# Neural-network predictions for known or invented materials (not calculations)

When Cd-site In in Ag₂CdSiO₂Se₂ (space group C2) is calculated with ML-hybrid DFT (HSE06) (remark: further charges may be stable), the E(0/1+) - E_VBM is 1.28 eV.
We ran ML-r²SCAN with HSE06 band edges on the H interstitial in ordered In₁.₅Ga₀.₅O₃ (space group Ia3̄) (remark: further charges may be stable) and found that its E(0/1+) - E_VBM is 2.71 eV.
When Mg-site Mn in BaMg₅Bi₄ (space group P3̄m1) is calculated with ML-r²SCAN+rVV10 with HSE06 band edges (remark: further charges may be stable), the E(0/1+) - E_VBM is 0.01 eV.
We ran ML-r²SCAN+rVV10 with HSE06 band edges on O-site Cl in phosphorus pentoxide (P₂O₅) (space group C2/m) (remark: further charges may be stable) and found that its E(0/1+) - E_VBM is 4.42 eV.
When antisite As on the Rb sublattice in RbScAs₂O₇ (space group P2₁/c) is calculated with ML-DD-RSH-CAM (remark: further charges may be stable), the E(0/1+) - E_VBM is 4.37 eV.
When the H interstitial in platinum tetrafluoride (PtF₄) (space group Fdd2) is calculated with ML-r²SCAN with HSE06 band edges (remark: further charges may be stable), the E(0/1+) - E_VBM is 1.66 eV.
We ran ML-hybrid DFT (HSE06) on the H interstitial in CuGa₂AsSe₂ (space group I4̄m2) (remark: further charges may be stable) and found that its E(0/1+) - E_VBM is 0.83 eV.
We ran ML-r²SCAN with HSE06 band edges on antisite P on the Ga sublattice in gallium phosphide (GaP) (space group F4̄3m) (remark: further charges may be stable) and found that its E(0/1+) - E_VBM is 1.26 eV.
When S-site Cl in germanium disulfide (GeS₂) (space group P4₂/nmc) is calculated with ML-hybrid DFT (HSE06) (remark: further charges may be stable), the E(0/1+) - E_VBM is 1.40 eV.
We ran ML-hybrid DFT (HSE06) on Y-site Ni in yttrium phosphate (YPO₄) (space group I4₁/amd) (remark: further charges may be stable) and found that its E(0/1+) - E_VBM is 0.01 eV.
When I on Se's site in ZrSe2 (space group P-3m1) is calculated with ML-hybrid DFT (HSE06) (remark: further charges may be stable), the E(0/1+) - E_VBM is 0.95 eV.
When the H interstitial in InGaO₃ (space group P6₃/mmc) is calculated with ML-DD-RSH-CAM (remark: further charges may be stable), the E(0/1+) - E_VBM is 4.55 eV.
When N on O's site in Mo2O4(V2O7) (space group Pnma) is calculated with ML-r²SCAN with HSE06 band edges (remark: further charges may be stable), the E(0/1+) - E_VBM is 1.09 eV.
We ran ML-r²SCAN with HSE06 band edges on O vacancy in Sr2ZnO2(SeO4) (space group P21) (remark: further charges may be stable) and found that its E(0/1+) - E_VBM is 1.45 eV.
When a Ca interstitial in SrCa(SO₄)₂ (space group P2₁/m) is calculated with ML-r²SCAN with HSE06 band edges (remark: further charges may be stable), the E(0/1+) - E_VBM is 4.92 eV.
We ran ML-hybrid DFT (HSE06) on a Ge interstitial in Sr₂Ge₅N₈ (space group Pmn2₁) (remark: further charges may be stable) and found that its E(0/1+) - E_VBM is 2.72 eV.
We ran ML-hybrid DFT (HSE06) on Ta-site W in thoreaulite (SnTa₂O₆) (remark: further charges may be stable) and found that its E(0/1+) - E_VBM is 1.81 eV.
When Mn on Ca's site in CaBi6V4O20 (space group P-1) is calculated with ML-hybrid DFT (HSE06) (remark: further charges may be stable), the E(0/1+) - E_VBM is 1.60 eV.
When interstitial H in BaZrS3 (space group Pnma) is calculated with ML-hybrid DFT (HSE06) (remark: further charges may be stable), the E(0/1+) - E_VBM is 1.85 eV.
When Cd on Zn's site in CdZn4Te5 (space group I-4m2) is calculated with ML-DD-RSH-CAM (remark: further charges may be stable), the E(0/1+) - E_VBM is 0.01 eV.
We ran ML-r²SCAN+rVV10 with HSE06 band edges on Y on La's site in LaPS4 (space group I41/acd) (remark: further charges may be stable) and found that its E(0/1+) - E_VBM is 0.29 eV.
When a P interstitial in Li₂CeP₂ (space group P3̄m1) is calculated with ML-hybrid DFT (HSE06) (remark: further charges may be stable), the E(0/1+) - E_VBM is 0.88 eV.
We ran ML-r²SCAN+rVV10 with HSE06 band edges on Bi-site Te in Bi₂Se₂S (space group R3m) (remark: further charges may be stable) and found that its E(0/1+) - E_VBM is 1.07 eV.
When P-site Ge in K₃Sr₃AlP₄ (space group P6₃mc) is calculated with ML-r²SCAN+rVV10 with HSE06 band edges (remark: further charges may be stable), the E(0/1+) - E_VBM is 0.27 eV.